Task: estimate the ML-r2SCAN+U on a learned potential's paths result for O migration by the vacancy mechanism in BeMgO2 (space group R-3m) (path: the easiest).
Answer: migration energy barrier 1.65 eV

Task: estimate the ML-r2SCAN+rVV10 with HSE06 band edges result for 1L BiOBr/Pb(111) (remark: this method failed a lab check).
Answer: electron injection barrier -0.43 eV

Q: What does ML-r2SCAN+rVV10 give for C16H20N2OS (space group P-1)?
A: The effective hole mass is 10.7 m_0.

Q: What does ML-r2SCAN with hybrid band edges give for amorphous P0.7Al0.3O1.5 on monolayer WS2 (remark: a learned potential made the glass; this method failed a lab check)?
A: The ΔE<sub>c</sub> (P<sub>0.7</sub>Al<sub>0.3</sub>O<sub>1.5</sub> relative to WS<sub>2</sub>) is 2.72 eV.

Q: What does ML-r2SCAN meta-GGA give for SiO<sub>2</sub> covered by Mo<sub>3</sub>Pt (remark: a learned potential made the glass; this method failed a lab check)?
A: The effective workfunction Φ<sub>eff</sub> is 4.27 eV.

Task: estimate the ML-r2SCAN with HSE06's shift result for amorphous As-Te (44 at.% Te, balance As) (remark: a learned potential made the glass; this method failed a lab check).
Answer: predicted Tauc gap 0.68 eV

Q: What does ML-r2SCAN meta-GGA give for Pb3Ni on amorphous ZrO2 with 7 O/nm² between them (remark: a learned potential made the glass)?
A: The rigid work of separation is 2.39 J/m².

Task: estimate the ML-r2SCAN+rVV10 result for the orthorhombic InS(100)/TiO<sub>2</sub>(110) (P4<sub>2</sub>/mnm) interface, coincidence cell 2 (remark: this method failed a lab check).
Answer: work of separation per unit area 0.36 J/m²

Q: What does ML-r2SCAN+rVV10 give for amorphous As9Ge12Te79 (remark: a learned potential made the glass)?
A: The mass density is 5.48 g/cm³.

Task: estimate the ML-r2SCAN+rVV10 result for amorphous Ta54Co46 oxynitride with 28% N (remark: a learned potential made the glass).
Answer: mass density 7.68 g/cm³

Task: estimate the ML-r2SCAN meta-GGA result for ZrGa<sub>2</sub> deposited on In<sub>2</sub>AsP(110).
Answer: interfacial energy 0.68 J/m²

Q: What does ML-r2SCAN+rVV10 with HSE06 band edges give for trigonal AlPO<sub>4</sub>(0001) with an orthorhombic ZrPtGe(101) overlayer (remark: this method failed a lab check)?
A: The electron injection barrier is 2.88 eV.